# Predictions of a model fitted to DFT (not first-principles results)

Calculations on C<sub>3</sub>H<sub>19</sub>YTl<sub>2</sub>O<sub>12</sub>P<sub>2</sub> (P-1) with ML-r2SCAN+rVV10 yield a CBM effective mass of 1.56 mₑ.
Calculations on K<sub>4</sub>La<sub>3</sub>Cu<sub>9</sub>O<sub>14</sub> (P1) with ML-r2SCAN+U yield a CBM effective mass of 2.03 mₑ.
Calculations on CuHg<sub>2</sub>AlTe<sub>4</sub> (I-42m) (carriers: electrons) with ML-HSE06 with spin-orbit coupling where it matters, over all directions yield a CBM effective mass of 0.074 mₑ.
Calculations on Y2CoTeO6 (P21/c) with ML-r2SCAN+U yield a CBM effective mass of 2.27 mₑ.
Calculations on BaTi2Co2F14 (P-31m) with ML-r2SCAN+U yield a CBM effective mass of 38 mₑ.
With ML-r2SCAN meta-GGA, we obtain for Pb2HfGeO6 (R3m) a CBM effective mass of 0.31 mₑ.
With ML-r2SCAN+rVV10, we obtain for B<sub>3</sub>H<sub>16</sub>C<sub>4</sub>N (I2<sub>1</sub>3) a CBM effective mass of 1.55 mₑ.
Calculations on RbLi2RhH6 (P-3m1) with ML-r2SCAN meta-GGA yield a CBM effective mass of 0.76 mₑ.